ML-r2SCAN+rVV10 gives a SrF2 (110)/LaAsTe (001) junction (remark: this method failed a lab check) a work of separation of 0.74 J/m2.
ML-r2SCAN meta-GGA gives the (015) surface of MgAlBO4 (Imma) an ionization energy of 6.07 eV.
ML-r2SCAN+rVV10 predicts that Pb (111) bonded to rock salt-structured VC (110) (remark: this method failed a lab check) has a work of separation of 2.03 J/m2.
ML-r2SCAN+rVV10 gives amorphous silicon-phosphorus-selenium (4 at.% Si, 5 at.% P and 91 at.% Se) (remark: a learned potential made the glass) a Young's modulus of 11.8 GPa.
ML-r2SCAN meta-GGA gives the InGaAs2 (001)–Co2P interface an interfacial energy σ of 1.31 J/m2.
ML-r2SCAN+rVV10 with HSE06 band edges gives Bi2Te3 (0001) covered by NiSi (011) (remark: this method failed a lab check) an n-type barrier height of -0.77 eV.
ML-HSE06 hybrid DFT predicts that a (011)-oriented AgScSeS surface (Cm, No. 8) (from the bulk band edges) has an ionization energy of 5.92 eV.
ML-r2SCAN+rVV10 with HSE06 band edges gives Cu at the Mg position (CuMg) in ordered Mg0.75Cd0.25Te (P-4m2, No. 115) (remark: further charges may be stable) an acceptor ionization energy (0/-1) of 0.90 eV.
ML-HSE06 hybrid DFT gives RaCuSbS3 (P21/m, No. 11) an ε_inf of 7.36.
ML-r2SCAN meta-GGA gives ordered CaScIn0.5Ga0.5S4 (P1, No. 1) an electron band mass of 1.13 mₑ.
ML-r2SCAN meta-GGA gives a (31-2)-oriented La3PtAg surface (C2/m, No. 12) an electron work function of 2.90 eV.
ML-r2SCAN meta-GGA predicts that silicon dissolved at low concentration in body-centered cubic Nb has an E_sol relative to the pure solute element of -1.10 eV.
ML-r2SCAN with HSE06 band edges gives Mg on Ga's site in Sr2GaNbO6 (I4/m) (in the growth that favours it most) (remark: further charges may be stable) a defect formation energy at mid-gap of -0.56 eV.
ML-r2SCAN meta-GGA gives the GaN (0001)–NbO interface an interfacial energy σ of -1.15 J/m2.
ML-HSEsol predicts that Ca2CuCrO3S (P4/nmm, No. 129) has a predicted energy band gap of 2.98 eV.
ML-r2SCAN+rVV10 predicts that C2H18CdN2O12S2 (P-1, No. 2) has an electron band mass of 0.71 mₑ.